Properties predicted by machine learning for known or invented materials (not calculations).

ML-r²SCAN run on orthorhombic Sc3Ni8RuC4 in Pbam finished: shear modulus = 86 GPa
ML-r²SCAN run on Mo3Ge in Pm-3n, (310) surface finished: work function = 4.33 eV